According to ML-r2SCAN + SOC, C14H12ClIO (space group P-1) has a conduction-band spin splitting of 0.0 meV.